Machine-learning estimates, not calculations

Task: estimate the ML-predicted r²SCAN+rVV10 result for Ra (100) (Im-3m) on top of InNbO₄ (110) (P2/c) (remark: this method failed a lab check: work of separation).
Answer: work of interfacial separation 2.29 J/m²

Task: estimate the ML-predicted r²SCAN+rVV10 result for SrZrN₂ (10-14) (R-3m) on top of La₂O₂S (0001) (P-3m1).
Answer: work of interfacial separation 1.04 J/m²

Q: What does ML-predicted r²SCAN+rVV10 give for In(101) on WO2(111) (tugarinovite structure) (remark: this method has passed no lab check, and failed one on pairs that react)?
A: The work of separation (WoS) is 1 J/m².

Q: What does ML-predicted r²SCAN+rVV10 give for Mg (0001) on KBr (001) (remark: this method failed a lab check: a work of adhesion's change between two substrates)?
A: The work of separation (WoS) is 0.19 J/m².

Q: What does ML-predicted r²SCAN+rVV10 give for Cu₃Au (110) (Pm-3m) on top of Cu₂SnTe₃ (010) (Imm2)?
A: The work of interfacial separation is 1.34 J/m².

Task: estimate the ML-predicted r²SCAN+rVV10 result for V (110) on Al-terminated Ta₂AlC (0001) (remark: this method has passed no lab check, and failed one on pairs that react).
Answer: work of separation (WoS) 4.03 J/m²

Task: estimate the ML-predicted r²SCAN+rVV10 result for Pd₃Sn (100) (Pm-3m) on top of TmOI (001) (P4/nmm) (remark: this method failed a lab check: work of separation).
Answer: work of interfacial separation 0.96 J/m²

Q: What does ML-predicted r²SCAN+rVV10 give for I4/mcm W5Si3(110) on P42/nmc HfO2(101) (remark: this method failed a lab check: work of separation)?
A: The work of interfacial separation is 1.54 J/m².

Task: estimate the ML-predicted r²SCAN+rVV10 result for P-3m1 HfTe2(0001) on Cmcm HfTe5(010).
Answer: work of interfacial separation 0.24 J/m²

Task: estimate the ML-predicted r²SCAN+rVV10 result for Al(001) on Mo2N(101) (anti-anatase structure) (remark: this method has passed no lab check, and failed one on pairs that react).
Answer: work of separation (WoS) 3.18 J/m²

Task: estimate the ML-predicted r²SCAN+rVV10 result for NiB (111) (Cmcm) on top of CuAl₂ (211) (I4/mcm).
Answer: work of interfacial separation 2.71 J/m²

Q: What does ML-predicted r²SCAN+rVV10 give for SiSe₂ (110) (Ibam) on top of MgGeAs₂ (100) (I-42d)?
A: The work of interfacial separation is 0.24 J/m².

Task: estimate the ML-predicted r²SCAN+rVV10 result for V₃Si (100) (Pm-3n) on top of Tc (10-10) (P6₃/mmc).
Answer: work of interfacial separation 4.99 J/m²

Q: What does ML-predicted r²SCAN+rVV10 give for ZrGe₂ (010) (Cmcm) on top of Ag₂F (10-10) (P-3m1)?
A: The work of interfacial separation is 2.39 J/m².

Task: estimate the ML-predicted r²SCAN+rVV10 result for Au(001) on Nb2C(01−11) (anti-CdI2 structure) (remark: this method has passed no lab check, and failed one on pairs that react).
Answer: work of separation (WoS) 3.32 J/m²

Q: What does ML-predicted r²SCAN+rVV10 give for C2/m AlNbO4(20-1) on Pnma TlF3(010)?
A: The work of interfacial separation is 0.88 J/m².